Surrogate-model predictions for possibly hypothetical materials (not simulated directly):

## interface between Au3Ti and a-SiO2
ML-r²SCAN results
remark: a learned potential made the glass; this method failed a lab check
effective gate work function φ_m,eff: 4.33 eV

## interface between Zn3Al and a-HfO2
ML-r²SCAN results
remark: a learned potential made the glass; this method failed a lab check
effective gate work function φ_m,eff: 3.60 eV

## interface between crystalline SrWC2 and a-HfO2
ML-r²SCAN results
remark: a learned potential made the glass; this method failed a lab check
effective gate work function φ_m,eff: 3.64 eV

## interface between crystalline Hf3ZrC4 and a-Al2O3
ML-r²SCAN results
remark: a learned potential made the glass; this method failed a lab check
effective gate work function φ_m,eff: 4.57 eV

## crystalline N on amorphous ZrO2
ML-r²SCAN results
remark: a learned potential made the glass; this method failed a lab check
effective gate work function φ_m,eff: 4.15 eV

## Ru on amorphous SiO2
ML-r²SCAN results
remark: a learned potential made the glass; this method failed a lab check
effective gate work function φ_m,eff: 4.39 eV

## Bi3Co on amorphous HfSiO4 with 2 O/nm² between them
ML-r²SCAN results
remark: a learned potential made the glass; this method failed a lab check
effective gate work function φ_m,eff: 4.76 eV

## Mo3Sr on amorphous HfO2 with 2 O/nm² between them
ML-r²SCAN results
remark: a learned potential made the glass; this method failed a lab check
effective gate work function φ_m,eff: 3.33 eV

## interface between crystalline TaWN2 and a-Al2O3
ML-r²SCAN results
remark: a learned potential made the glass; this method failed a lab check
effective gate work function φ_m,eff: 4.83 eV

## interface between largely disordered RuZr and a-Al2O3
ML-r²SCAN results
remark: a learned potential made the glass; this method failed a lab check
effective gate work function φ_m,eff: 3.69 eV

## interface between W3Si and a-HfO2
ML-r²SCAN results
remark: a learned potential made the glass; this method failed a lab check
effective gate work function φ_m,eff: 3.96 eV

## crystalline WZrC2 on amorphous HfO2 with 7 O/nm² between them
ML-r²SCAN results
remark: a learned potential made the glass; this method failed a lab check
effective gate work function φ_m,eff: 4.02 eV

## interface between TaV and a-SiO2
ML-r²SCAN results
remark: a learned potential made the glass; this method failed a lab check
effective gate work function φ_m,eff: 4.01 eV

## Ta3Ti on amorphous Al2O3 with 4.5 O/nm² between them
ML-r²SCAN results
remark: a learned potential made the glass; this method failed a lab check
effective gate work function φ_m,eff: 3.94 eV

## largely disordered PtTi on amorphous HfO2 with 2 O/nm² between them
ML-r²SCAN results
remark: a learned potential made the glass; this method failed a lab check
effective gate work function φ_m,eff: 3.95 eV

## W3Al on amorphous HfO2 with 4.5 O/nm² between them
ML-r²SCAN results
remark: a learned potential made the glass; this method failed a lab check
effective gate work function φ_m,eff: 4.03 eV